Task: estimate the ML-HSE06 result for a (0001)-oriented surface of trigonal Co2O2(CN2) [P-3m1] (from the bulk band edges).
Answer: ionization potential (IP) 7.65 eV

Q: What does ML-r²SCAN+rVV10 give for the calcium magnesium nitride (10-11) (P-3m1)/potassium aurate (011) (Pmmm) interface (remark: this method failed a lab check)?
A: The W_sep is 0.81 J m⁻².

Q: What does ML-r²SCAN with HSE06's shift give for amorphous Hf35Cu33Si23Ti9 oxide (remark: a learned potential made the glass; this method failed a lab check)?
A: The estimated E_g (Tauc) is 4.18 eV.

Task: estimate the ML-r2SCAN result for CrRh on amorphous HfO2 (remark: a learned potential made the glass; this method failed a lab check).
Answer: effective work function 4.27 eV

Q: What does ML-r²SCAN+U+rVV10 give for a (11-20)-oriented surface of rhombohedral BeMnO2 [R-3m]?
A: The E_surf is 1.22 J m⁻².

Task: estimate the ML-r²SCAN+rVV10 result for tetragonal NaCa(BF4)(SO4) [I-4m2].
Answer: incompressibility 61 GPa

Task: estimate the ML-r2SCAN result for OsO2 on BeTe(110).
Answer: interface energy -3.08 J m⁻²

Task: estimate the ML-r²SCAN+rVV10 result for a (10-1)-oriented surface of monoclinic Ti2S3 [P21/m].
Answer: electron work function 4.72 eV